1. face-centered cubic Pb(100)/hexagonal Ta4AlC3(0001) junction, coincidence cell 2: ML-r2SCAN+rVV10 (remark: this method failed a lab check) work of separation W_sep 2.6 J m-2
2. FeB-type ZrGe(110)/trigonal La2O3(0001) junction: ML-r2SCAN+rVV10 (remark: this method failed a lab check) work of separation W_sep 1.4 J m-2
3. cubic Cu3Au(111)/orthorhombic Bi2O2S(021) junction: ML-r2SCAN+rVV10 (remark: this method failed a lab check) work of separation W_sep 0.9 J m-2
4. cubic BaZrO3(110)/tetragonal MgF2(110) junction: ML-r2SCAN+rVV10 (remark: this method failed a lab check) work of separation W_sep 1.3 J m-2
5. P4/mmm SrNb4O6(001) on F-43m InP(110): ML-r2SCAN+rVV10 (remark: this method failed a lab check) work of separation W_sep 0.8 J m-2
6. α-Ti3AlC2(0001)/cubic ZrOS(110) junction: ML-r2SCAN+rVV10 (remark: this method failed a lab check) work of separation W_sep 2.7 J m-2
7. chalcopyrite CuAlTe2(110)/NaCl-type LiH(100) junction: ML-r2SCAN+rVV10 (remark: this method failed a lab check) work of separation W_sep 0.3 J m-2
8. orthorhombic CuTe(001)/rhombohedral RbTbS2(10-14) junction: ML-r2SCAN+rVV10 (remark: this method failed a lab check) work of separation W_sep 0.3 J m-2
9. cubic PbTiO3(110)/cubic ErNiSb(110) junction: ML-r2SCAN+rVV10 (remark: this method failed a lab check) work of separation W_sep 2.0 J m-2
10. C2/m Ni3Sn4(100) on C2/m In2Ge2O7(010): ML-r2SCAN+rVV10 (remark: this method failed a lab check) work of separation W_sep 1.8 J m-2
11. orthorhombic ZrPtGe(101)/monoclinic Te2O5(001) junction: ML-r2SCAN+rVV10 (remark: this method failed a lab check) work of separation W_sep 2.7 J m-2
12. I4/mcm W5Si3(110) on Fd-3m Ge(110): ML-r2SCAN+rVV10 (remark: this method failed a lab check) work of separation W_sep 2.9 J m-2
13. rhombohedral Sb(0001)/tetragonal YSi2(103) junction: ML-r2SCAN+rVV10 (remark: this method failed a lab check) work of separation W_sep 0.6 J m-2
14. orthorhombic InS(010)/rhombohedral CdCN2(01-12) junction: ML-r2SCAN+rVV10 (remark: this method failed a lab check) work of separation W_sep 0.6 J m-2
15. P42/nmc HfO2(001) on Cmce P(010): ML-r2SCAN+rVV10 (remark: this method failed a lab check) work of separation W_sep 0.4 J m-2
16. cubic HfN(100)/cubic Ge(100) junction: ML-r2SCAN+rVV10 (remark: this method failed a lab check) work of separation W_sep 2.0 J m-2
17. orthorhombic RbO(011)/hexagonal MoSe2(0001) junction: ML-r2SCAN+rVV10 (remark: this method failed a lab check) work of separation W_sep 0.3 J m-2
18. F-43m CdSe(110) on Pmn21 Cu2CdGeS4(110): ML-r2SCAN+rVV10 (remark: this method failed a lab check) work of separation W_sep 0.4 J m-2
19. α-Ge3N4(10-10)/orthorhombic BaSiN2(010) junction: ML-r2SCAN+rVV10 (remark: this method failed a lab check) work of separation W_sep 1.6 J m-2
20. Fm-3m Al(111) on Pnnm RuSb2(010): ML-r2SCAN+rVV10 (remark: this method failed a lab check) work of separation W_sep 1.5 J m-2
21. orthorhombic AlGaN2(010) [wurtzite (10-10)]/hexagonal MnBi(10-10) junction: ML-r2SCAN+rVV10 (remark: this method failed a lab check) work of separation W_sep 1.2 J m-2
22. hexagonal SrCuAs(0001)/zircon-type ZrSiO4(100) junction: ML-r2SCAN+rVV10 (remark: this method failed a lab check) work of separation W_sep 0.7 J m-2
23. tetragonal Nb3Si2(100)/orthorhombic Y3Ge5(001) junction: ML-r2SCAN+rVV10 (remark: this method failed a lab check) work of separation W_sep 3.1 J m-2
24. C2/c BiO2(111) on Fm-3m CoSi2(111): ML-r2SCAN+rVV10 (remark: this method failed a lab check) work of separation W_sep 3.7 J m-2